Estimates for ideal, clean interfaces

Task: estimate the ML-estimated r2SCAN+rVV10 result for orthorhombic AlGaN2(100) [wurtzite (11-20)] grown on monoclinic HfS3(001).
Answer: work of separation 0.32 J/m²

Task: estimate the ML-estimated r2SCAN+rVV10 result for Imm2 Cu2GeTe3(101) on Pnnm InS(101) (remark: this method failed a lab check: work of separation).
Answer: work of separation 0.65 J/m²